Machine-learning estimates, not calculations

## cubic YIr2(100) covered by orthorhombic Ti9Se2(010)
estimated r²SCAN+rVV10 results
work of separation: 3.1 J/m²

## monoclinic SnNb2O6(100) covered by tetragonal Mn2Au(110)
estimated r²SCAN+rVV10 results
remark: this method failed a lab check: work of separation
work of separation: 0.99 J/m²

## tetragonal TiAlN2(110) [rock salt (100)] covered by cubic VN(100)
estimated r²SCAN+rVV10 results
work of separation: 3.72 J/m²

## tetragonal InGaP2(112) [zincblende (110)] covered by rhombohedral KSmS2(10-14)
estimated r²SCAN+rVV10 results
work of separation: 0.57 J/m²